Estimated by a model fitted to DFT

surrogate r²SCAN+rVV10 gives the C15 HfMo2(100)/cubic NaCl(100) interface (remark: this method failed a lab check: work of separation) a work of separation of 0.85 J/m². surrogate r²SCAN+rVV10 gives Pbam Ca2SnO4(010) on I4/mmm KrF2(112) a work of separation of 1.78 J/m². surrogate r²SCAN+rVV10 predicts that the cubic YN(100)/loellingite FeAs2(001) interface has a work of separation of 1.31 J/m². surrogate r²SCAN+rVV10 predicts that I4/mmm Pa(110) on P63/mmc Al5C3N(0001) (remark: this method failed a lab check: work of separation) has a work of separation of 2.49 J/m². surrogate r²SCAN+rVV10 predicts that Fm-3m PbSe(100) on Pnma ThS2(001) has a work of separation of 0.69 J/m². surrogate r²SCAN+rVV10 predicts that the monoclinic Nb6C5(11-1)/orthorhombic Ta5B6(010) interface has a work of separation of 4.04 J/m². surrogate r²SCAN+rVV10 gives the α-MoGe2(001)/trigonal TiSe2(0001) interface a work of separation of 1.4 J/m². surrogate r²SCAN+rVV10 gives CuPd(110) on top of Mo5Si3(101) (remark: this method has passed no lab check, and failed one on pairs that react) a work of separation of 3.76 J/m².